Learned estimates of DFT results (not calculations)

| Formula | Symmetry | Functional | Remark | Result |
|---|---|---|---|---|
| In0.125Ga0.875As0.8125P0.1875/InGaP (37.5% In) heterostructure, strained to GaAs (110) | - | ML-HSE06 + SOC | this method failed a lab check | VBM of In0.125Ga0.875As0.8125P0.1875 relative to In0.375Ga0.625P 0.40 eV |
| CuMg4SrZn2 | R-3m, rhombohedral | ML-DFT-r2SCAN | - | plasma energy 5.24 eV |